{"compound": "BeGaAlTe4", "space_group": "I-4", "method": "ML-r²SCAN", "electronic permittivity": 8.1}